Machine-learning estimates for possibly hypothetical materials (not first-principles results).

ML-hybrid DFT (HSE06) run on NH4Rb4Mn2Cl9 in I-4m2 finished: predicted Eg = 5.11 eV